{"formula": "Rh4Sr2Sb3As", "sg": "P-4m2", "xc": "ML-r2SCAN meta-GGA", "formation enthalpy [eV per atom]": -0.80}
{"formula": "LaScO3/AgNbO3, (001) orientation, at the in-plane lattice constant of YGa0.25Lu0.75O3", "xc": "an ML model of a dielectric-dependent hybrid + SOC", "remark": "this method failed a lab check", "valence band discontinuity ΔEv (positive if higher in LaScO3) [eV]": -0.87}
{"formula": "MoBi22SrAs8Se24", "sg": "P1", "xc": "ML-r2SCAN+rVV10", "bulk modulus B [GPa]": 32.9}
{"formula": "Cr3Ge/AlSb(001) contact", "xc": "ML-r2SCAN meta-GGA", "interfacial energy per unit area (γ_int) [J/m2]": 1.73}
{"formula": "TiAl(101) on HfO2(210) (polar orthorhombic hafnia structure)", "xc": "ML-r2SCAN+rVV10", "remark": "this method failed a lab check", "separation work [J/m2]": 1.67}
{"formula": "Ge0.90625Sn0.09375/Al0.25Ga0.75As, (001) orientation, at the in-plane lattice constant of In0.25Al0.75P", "xc": "ML-HSE06 + SOC", "remark": "this method failed a lab check", "valence band discontinuity ΔEv (positive if higher in Ge0.90625Sn0.09375) [eV]": 0.98}
{"formula": "amorphous SiC0.183N0.483 (ρ = 2.894 g/cm³)", "xc": "ML-r2SCAN meta-GGA", "remark": "a learned potential made the glass", "εs": 14.1}
{"formula": "NiReSi (nickel rhenium silicide)", "sg": "Ima2", "xc": "ML-r2SCAN meta-GGA", "plasma energy [eV]": 2.08}